formula	space group	system	theory	remark	result
SrZrSeS2	P3m1	-	ML-r2SCANh	-	optical dielectric constant 6.77
Ga2MnSi3	P-4m2, tetragonal	-	ML-r2SCAN	-	estimated energy gap 0.00 eV
Ga3Ru4Zr2	C2/m, monoclinic	-	ML-r2SCAN	-	bulk modulus B 186 GPa
ScSiH	P6_3/mmc, hexagonal	-	ML-r2SCAN	-	shear modulus 72 GPa
Nb3Ca on top of amorphous SiO2	-	-	ML-r2SCAN	a learned potential made the glass	unrelaxed work of separation 2.39 J/m^2
BeCu2SiTe4	Pc, monoclinic	N_i	an ML model of the study of a defect (r2SCAN+rVV10, against HSE06's band edges)	further charges may be stable	defect formation energy (DFE) with EF at the center of the band gap, under defect-favoring growth conditions 3.40 eV
IrAgS2	P6_3/mmc, hexagonal	-	ML-r2SCAN	-	optical dielectric constant 10.7
In0.3125Al0.6875As0.1875P0.8125/In0.875Ga0.125P on InAs(001)	-	-	ML-HSE06 + SOC	this method failed a lab check	conduction band lineup (second layer measured from the first layer) -0.27 eV
Pd2LaAl	Fm-3m	Al and Pd on each other's sites, charge: 0	ML-r2SCAN	-	E_f (close antisite pair) 0.88 eV
(0001) Sr3Sb4O12I2 surface	P-3, trigonal	-	ML-r2SCAN+rVV10	-	γ_surf 0.11 J/m^2
(110) W3Hf3S surface	Fd-3m, cubic	-	ML-r2SCAN	-	γ_surf 2.25 J/m^2
Fe	P63/mmc	dilute Ni solute	ML-r2SCAN	-	ΔH_sol (elemental solute reference) -0.05 eV
(110) TiZrTe4 surface	P2/m, monoclinic	-	ML-r2SCAN	-	vacuum work function 5.08 eV
BaMgSn	Pnma	interstitial Pd	an ML model of the study of a defect (r2SCAN, against HSE06's band edges)	further charges may be stable	defect formation energy (DFE) with EF at the center of the band gap, under defect-favoring growth conditions 1.19 eV
BiLaSeS2	R3m, rhombohedral	-	ML-HSE06	-	estimated energy gap 1.93 eV
Ba2NOF5	I4mm, tetragonal	-	ML-r2SCAN	-	hole mass 10.4 m_0